Cr4Si5Ta2 (010) (Ibam) by ML-r²SCAN → E_surf 2.02 J/m2
Se2V5 (102) (I4/mmm) by ML-r2SCAN+rVV10 → E_surf 1.63 J/m2
La3N3O19PbTi6Zn5 (100) (P-1) by ML-r²SCAN → E_surf 1.05 J/m2
AsMgPSi (001) (I212121) by ML-r²SCAN → E_surf 0.97 J/m2
In3LaS6 (113) (P21/m) by ML-r2SCAN+rVV10 → E_surf 0.61 J/m2
CuLi3S8 (0001) (R-3) by ML-r2SCAN+rVV10 → E_surf 0.35 J/m2
Ga17N3O21 (010) (Cm) by ML-r2SCAN+rVV10 → E_surf 1.87 J/m2
N4Sc5Ti (100) (C2/m) by ML-r²SCAN → E_surf 1.24 J/m2
AlS3Y (001) (C2/c) by ML-r²SCAN → E_surf 0.53 J/m2
ordered BeSe0.2S0.8 (001) (I-4m2) by ML-r²SCAN → E_surf 0.94 J/m2
RuSi2Sr (100) (P21/m) by ML-r²SCAN → E_surf 1.08 J/m2
Be (I41/amd), (100) surface by ML-r²SCAN → E_surf 1.90 J/m2